Surrogate-model predictions

* LaMg2(110) (Fd-3m)/V2C(110) (Pbcn) stack: ML-estimated r2SCAN+rVV10 interfacial work of separation 2.9 J m-2
* Pnma Nb2C(201) on Pm-3m SrMg(111): ML-estimated r2SCAN+rVV10 interfacial work of separation 2.6 J m-2
* BaAg2(112) (Imma)/Rb2PtS2(011) (Immm) stack: ML-estimated r2SCAN+rVV10 (remark: this method failed a lab check: work of separation) interfacial work of separation 0.6 J m-2
* TaS2(0001) (P63/mmc)/La2O3(0001) (P-3m1) stack: ML-estimated r2SCAN+rVV10 (remark: this method failed a lab check: work of separation) interfacial work of separation 0.7 J m-2